Neural-network predictions for real and hypothetical materials (not calculations):

Crystal; Symmetry; System; Theory; Remark; Result
SrHfO3/LaAl0.75In0.25O3 on LaAl0.75In0.25O3(001); -; -; an ML model of a dielectric-dependent hybrid+SOC; this method failed a lab check; CBM of LaAl0.75In0.25O3 relative to SrHfO3 0.3 eV
ZnMnTi2O6; R-3; -; ML-r2SCAN+U; without LO-TO splitting; highest phonon wavenumber at q = 0 (without LO–TO splitting) 687 cm^-1
MgCo2Np2O8; Imm2; (110)-oriented surface; ML-r²SCAN; -; ionisation energy 5.0 eV
Ti6AlC4P; P-6m2; -; ML-r²SCAN; -; G-modulus 138 GPa
Cr3CuGa4; Im-3m; (211)-oriented surface; ML-r²SCAN; -; adsorption energy E_ads of H at the r2SCAN level -0.2 eV
AuSiAs; R3m; -; ML-HSE; -; estimated energy gap 1.2 eV
Hf16.2Si11Ta5.2O67.5 glass; -; -; ML-r2SCAN+rVV10; a learned potential made the glass; Young's modulus 99 GPa
PtO2; R-3m; -; ML-r2SCAN+rVV10; without LO-TO splitting; highest phonon wavenumber at q = 0 (without LO–TO splitting) 589 cm^-1